1. SnTiCa3SrO7 in #11: ML-r2SCAN meta-GGA atomisation energy per atom including spin-orbit effects 5.69 eV/atom
2. Ni18Ge7Te6As2S13 in #186: ML-r2SCAN meta-GGA atomisation energy per atom including spin-orbit effects 3.94 eV/atom
3. Ba8In2Si6Pt10Rh3 in #1: ML-r2SCAN meta-GGA atomisation energy per atom including spin-orbit effects 4.89 eV/atom
4. AuRuV2 in #123: ML-r2SCAN meta-GGA atomisation energy per atom including spin-orbit effects 4.92 eV/atom
5. Pt5Pd7ZnBa5 in #12: ML-r2SCAN meta-GGA atomisation energy per atom including spin-orbit effects 4.28 eV/atom
6. AgPt4Mg5 in #123: ML-r2SCAN meta-GGA atomisation energy per atom including spin-orbit effects 3.94 eV/atom
7. HfB2O5 in C2/c: ML-r2SCAN meta-GGA atomisation energy per atom including spin-orbit effects 7.06 eV/atom
8. PdIrSb in #129: ML-r2SCAN meta-GGA atomisation energy per atom including spin-orbit effects 4.54 eV/atom
9. G-phase Al16Co7Hf6: ML-r2SCAN meta-GGA atomisation energy per atom including spin-orbit effects 4.90 eV/atom
10. FeMn3Cr2 in #194: ML-r2SCAN meta-GGA atomisation energy per atom including spin-orbit effects 3.46 eV/atom
11. Sr2PdIr3In4 in Cm: ML-r2SCAN meta-GGA atomisation energy per atom including spin-orbit effects 4.00 eV/atom
12. CsKRuF6 in Imm2: ML-r2SCAN meta-GGA atomisation energy per atom including spin-orbit effects 4.00 eV/atom
13. Ba3Ge2Sb2 in #71: ML-r²SCAN+rVV10 atomisation energy per atom including spin-orbit effects 3.77 eV/atom
14. Ca2Ir3Bi in R-3m: ML-r2SCAN meta-GGA atomisation energy per atom including spin-orbit effects 4.54 eV/atom
15. Ag3Sr2TaO6 in C2/m: ML-r2SCAN meta-GGA atomisation energy per atom including spin-orbit effects 5.18 eV/atom
16. W3RhPt2Co2Al in #123: ML-r2SCAN meta-GGA atomisation energy per atom including spin-orbit effects 5.96 eV/atom
17. TiPd2O3 in #11: ML-r²SCAN+rVV10 atomisation energy per atom including spin-orbit effects 5.49 eV/atom
18. FeAuSe2 in Pna21: ML-r2SCAN meta-GGA atomisation energy per atom including spin-orbit effects 3.48 eV/atom
19. Mo2Nb in #69: ML-r2SCAN meta-GGA atomisation energy per atom including spin-orbit effects 5.99 eV/atom
20. TaZrBiO6 in #163: ML-r2SCAN meta-GGA atomisation energy per atom including spin-orbit effects 6.24 eV/atom
21. chalcopyrite-ordered GaSb0.5As0.5: ML-r²SCAN+rVV10 atomisation energy per atom including spin-orbit effects 3.25 eV/atom
22. Ce3LuO3 in C2/m: ML-r2SCAN meta-GGA atomisation energy per atom including spin-orbit effects 6.18 eV/atom
23. Sn3Li4CaSr2 in #115: ML-r2SCAN meta-GGA atomisation energy per atom including spin-orbit effects 2.66 eV/atom
24. SnPd4Sc5 in #148: ML-r2SCAN meta-GGA atomisation energy per atom including spin-orbit effects 4.80 eV/atom